Compound	Symmetry	Functional	Absorption of a small sphere in water (400 to 700 nm) [μm²/μm³]
SrMg10Zn2	Fmmm	ML-r²SCAN	9.1